Rough figures, taken from calculations and perturbed at random

crystal & space group & system & functional & remark & result \\
\hline
HfZrO$_4$ & Pc & aluminum-gallium pair (Al$_{\mathrm{Zr}}$–Ga$_{\mathrm{Hf}}$), alloy in an ordered configuration & approximate HSE06 & the host may rearrange around Al_Zr–Ga_Hf(0) & E$_{bind}$ for (Al$_{\mathrm{Zr}}$–Ga$_{\mathrm{Hf}}$)[0] formed from Al$_{\mathrm{Zr}}$[0] + Ga$_{\mathrm{Hf}}$[0] (energy released on pairing) 1.23 eV \\
HfO$_2$ & Pca2$_1$ & carbon-hydrogen pair (C$_{\mathrm{O}}$–H$_{\mathrm{i}}$) & approximate HSE06 & - & E$_{bind}$ for neutral pair from neutral constituents (energy released on pairing) 3.67 eV \\
monoclinic ZrO2 & P21/c & Si on Zr's site next to interstitial O & approximate HSE06 & - & E$_{bind}$ for neutral pair from neutral constituents (energy released on pairing) 0.82 eV \\
α-Al2O3 & R-3c & Ca on Al's site next to interstitial Cu & approximate HSE06 & the host may rearrange around Ca_Al–Cu_i(-2) & ε(0/2−) − E$_v$ 7.38 eV \\
wurtzite BeO & P6$_3$mc & migration of the tantalum interstitial, q = +5 & approximate r²SCAN & r2SCAN's barrier changed by +0.32 eV from the smaller supercell to the larger, so it may not be converged in the cell's size; In r2SCAN another form that isn't compact lies up to 0.2 eV below the one that the barrier counts from & migration barrier in the (0 0 1) plane 1.69 eV \\
c-In$_2$O$_3$ & - & hafnium-titanium pair (Hf$_{\mathrm{In}}$–Ti$_{\mathrm{In}}$) & approximate HSE06 & - & E$_{bind}$ for neutral pair from neutral constituents (energy released on pairing) 0.21 eV \\
Ge & - & arsenic-antimony pair (As$_{\mathrm{Ge}}$–Sb$_{\mathrm{Ge}}$) & approximate HSE06 & - & E$_{bind}$ for (As$_{\mathrm{Ge}}$–Sb$_{\mathrm{Ge}}$)[2+] formed from As$_{\mathrm{Ge}}$[+] + Sb$_{\mathrm{Ge}}$[+] (energy released on pairing) -0.55 eV \\
wurtzite AlN & P63mc & Mg on Al's site next to a vacancy of N & approximate HSE06 & - & ε(−/2−) − E$_v$ 5.59 eV \\
GaAs & - & gallium-tellurium pair (Ga$_{\mathrm{As}}$–Te$_{\mathrm{As}}$) & approximate HSE06 & - & E$_{bind}$ for (Ga$_{\mathrm{As}}$–Te$_{\mathrm{As}}$)[0] formed from Ga$_{\mathrm{As}}$[−] + Te$_{\mathrm{As}}$[+] (energy released on pairing) 0.9 eV \\
rutile SnO$_2$ & - & aluminum-antimony pair (Al$_{\mathrm{Sn}}$–Sb$_{\mathrm{Sn}}$) & approximate HSE06 & - & ε(+/0) − E$_v$ 0.52 eV \\
alpha-quartz SiO$_2$ & - & fluorine-fluorine pair (F$_{\mathrm{O}}$–F$_{\mathrm{O}}$) & approximate HSE06 & - & E$_{bind}$ for (F$_{\mathrm{O}}$–F$_{\mathrm{O}}$)[2−] formed from F$_{\mathrm{O}}$[−] + F$_{\mathrm{O}}$[−] (energy released on pairing) -0.97 eV \\
hexagonal La$_2$O$_3$ & P$\bar{3}$m1 & germanium-hafnium pair (Ge$_{\mathrm{La}}$–Hf$_{\mathrm{La}}$) & approximate HSE06 & the host may rearrange around Ge_La–Hf_La(0) & E$_{bind}$ for (Ge$_{\mathrm{La}}$–Hf$_{\mathrm{La}}$)[0] formed from Ge$_{\mathrm{La}}$[−] + Hf$_{\mathrm{La}}$[+] (energy released on pairing) 0.38 eV \\
diamond cubic Si & Fd-3m & Al on Si's site next to interstitial O & approximate HSE06 & - & E$_{bind}$ for (Al$_{\mathrm{Si}}$–O$_{\mathrm{i}}$)[−] formed from Al$_{\mathrm{Si}}$[−] + O$_{\mathrm{i}}$[0] (energy released on pairing) -0.13 eV \\
monoclinic Ga$_2$O$_3$ & - & nitrogen-silicon pair (N$_{\mathrm{O}}$–Si$_{\mathrm{Ga}}$) & approximate HSE06 & - & E$_{bind}$ for neutral pair from neutral constituents (energy released on pairing) 2.07 eV \\
4H-SiC & P63mc & Sc on Si's site next to vanadium (V, which isn't a vacancy) on Si's site & approximate HSE06 & - & E$_{bind}$ for p-type limit, E$_F$ = E$_v$ (energy released on pairing) 0.34 eV \\
InGaZnO4 & P2/m & Li on Zn's site next to a vacancy of In, an ordered alloy & approximate HSE06 & Li_Zn–v_In(-4) may not be converged; Li_Zn–v_In can rearrange into a lower defect & ε(3−/4−) − E$_v$ 2.04 eV \\
GaN & - & carbon-calcium pair (C$_{\mathrm{Ga}}$–Ca$_{\mathrm{Ga}}$) & approximate HSE06 & - & E$_{bind}$ for neutral pair from neutral constituents (energy released on pairing) 4.72 eV \\
Mo & - & migration of the Ga$_{\mathrm{Mo}}$–V$_{\mathrm{Mo}}$ pair & approximate r²SCAN & - & migration energy (E$_m$) for three-dimensional transport 1.37 eV \\
cubic Y$_2$O$_3$ & Ia$\bar{3}$ & calcium-nitrogen pair (Ca$_{\mathrm{Y}}$–N$_{\mathrm{O}}$) & approximate HSE06 & - & E$_{bind}$ for neutral pair from neutral constituents (energy released on pairing) 1.39 eV \\
BN & F-43m & O on N's site next to a vacancy of B & approximate HSE06 & - & E$_{bind}$ for (O$_{\mathrm{N}}$–V$_{\mathrm{B}}$)[−] formed from O$_{\mathrm{N}}$[+] + V$_{\mathrm{B}}$[2−] (energy released on pairing) 3.74 eV \\
ZnTe & - & migration of the Ni$_{\mathrm{Zn}}$–V$_{\mathrm{Zn}}$ pair, q = -2, unpaired electrons: 2 & approximate r²SCAN & - & migration energy (E$_m$) for three-dimensional transport 1.21 eV \\
GeO2 & P3121 & C migration by the vacancy mechanism, α-quartz, on O's site, paired with a vacancy of O, charge -2 & approximate HSE06 & - & migration barrier height along [0 0 1] 2.94 eV \\
cubic BAs & F$\bar{4}$3m & arsenic-carbon pair (As$_{\mathrm{B}}$–C$_{\mathrm{As}}$) & approximate HSE06 & As_B–C_As can rearrange into a lower defect & E$_{bind}$ for (As$_{\mathrm{B}}$–C$_{\mathrm{As}}$)[−] formed from As$_{\mathrm{B}}$[0] + C$_{\mathrm{As}}$[−] (energy released on pairing) 1.49 eV \\
zircon-type ZrSiO$_4$ & I4$_1$/amd & migration of the hafnium interstitial, q = +2 & approximate r²SCAN & In r2SCAN a form with the displaced host atom further from the guest, or the host further rearranged, lies up to 0.1 eV below the lowest compact form & migration barrier height along [0 0 1] 0.36 eV \\